Estimates from a network trained on simulations for real and hypothetical materials (not calculations).

Task: estimate the ML-r2SCAN meta-GGA result for Nb24Pb3O53 (space group Pmmm).
Answer: predicted band gap 0.00 eV

Task: estimate the ML-r2SCAN meta-GGA result for CuScP (space group No. 216).
Answer: energy of formation -0.84 eV per atom

Q: What does ML-r2SCAN+U give for Mg$_2$PbVO$_6$ (space group No. 1) (at 300 K)?
A: The isotopically pure lattice thermal conductivity is 4.8 W/(m K).

Task: estimate the ML-r2SCAN+rVV10 result for C2/c ZnSiO3(110) on I4/mmm Hf3Te2(001) (remark: this method failed a lab check).
Answer: work of separation 0.34 J/m²

Q: What does ML-HSE06 + SOC give for the In$_{0.1875}$Al$_{0.125}$Ga$_{0.6875}$P/In$_{0.5625}$Ga$_{0.4375}$As$_{0.0625}$P$_{0.9375}$ interface, (001) orientation, at the in-plane lattice constant of InP (remark: this method failed a lab check)?
A: The electron barrier from the first layer into the second is -0.10 eV.

Q: What does ML-r2SCAN meta-GGA give for Co$_6$Cu$_6$Ni$_9$SnPd$_{12}$ (space group No. 85)?
A: The energy of formation is -0.03 eV per atom.

Task: estimate the ML-r2SCAN with HSE06 band edges result for N-site Se (SeN) in BeSiN$_2$ (space group No. 33) (in the growth that favours it most) (remark: further charges may be stable).
Answer: formation energy with Fermi level in mid gap 4.22 eV

Task: estimate the ML-r2SCAN with HSE06's shift result for amorphous Zr43Bi32Si25 oxide (remark: a learned potential made the glass; this method failed a lab check).
Answer: predicted Tauc gap 4.16 eV

Q: What does ML-r2SCAN+rVV10 give for the fcc Al(111)/cubic ScNiSb(110) interface (remark: this method failed a lab check)?
A: The work of separation is 1.95 J/m².

Q: What does ML-r2SCAN+rVV10 give for (Ga$_2$O$_3$)$_{0.36}$(La$_2$O$_3$)$_{0.33}$(Al$_2$O$_3$)$_{0.31}$ glass (remark: a learned potential made the glass)?
A: The formation energy is -3.00 eV/atom.

Q: What does ML-r2SCAN meta-GGA give for 61.4TiO$_2$·32.8SrO·5.8Y$_2$O$_3$ glass (remark: a learned potential made the glass)?
A: The static dielectric constant is 19.3.

Q: What does ML-r2SCAN meta-GGA give for Sc in Au at 600 K?
A: The free energy of segregation to grain boundaries is -0.16 eV.